# Estimates from a network trained on simulations for possibly hypothetical materials (not calculations)

ScSb3S6 (P4/mmm), (111) surface / ML-r²SCAN+rVV10 / surface energy: 0.28 J/m²
GeO2 (Im-3m), (110) surface / ML-r2SCAN meta-GGA / surface energy: 0.63 J/m²
Ra7Ca25O32 (R-3m), (21-31) surface / ML-r2SCAN meta-GGA / surface energy: 0.78 J/m²
Mg2Si2Sb3As (C2), (30-1) surface / ML-r2SCAN meta-GGA / surface energy: 0.61 J/m²